Surrogate-model predictions

Calculations on YOF (01-12) [R-3m] grown on RbDyO2 (10-14) [R-3m] with ML-estimated r2SCAN+rVV10 yield an interfacial work of separation of 1.03 J/m2. With ML-estimated r2SCAN+rVV10, we obtain for Ag (100) [Fm-3m] grown on YIr2 (111) [Fd-3m] an interfacial work of separation of 2.47 J/m2. With ML-estimated r2SCAN+rVV10, we obtain for Yb (100) [Fm-3m] grown on Cu6Sn5 (001) [C2/c] an interfacial work of separation of 2.12 J/m2. With ML-estimated r2SCAN+rVV10, we obtain for Ir2P (111) [Fm-3m] grown on Pd (111) [Fm-3m] an interfacial work of separation of 3.58 J/m2.